ML-r2SCAN gives Ta3Nb4V in P4/mmm, no. 123 a density of 11 g/cm³. ML-r²SCAN+rVV10 gives Li4InCu4Bi2O5 in Cmcm, no. 63 a density of 6.8 g/cm³. ML-r²SCAN+rVV10 predicts that Sb7As3Se15 in Pnma, no. 62 has a density of 5.4 g/cm³. ML-r2SCAN predicts that Ba3Sr4Ca in Immm, no. 71 has a density of 2.8 g/cm³.